At the ML-r²SCAN level, the (001) face of Y2OsBi in No. 123 shows a vacuum work function of 4.37 eV.
At the ML-r²SCAN level, the (111) surface of ZrSiSe in P4/nmm shows a vacuum work function of 4.41 eV.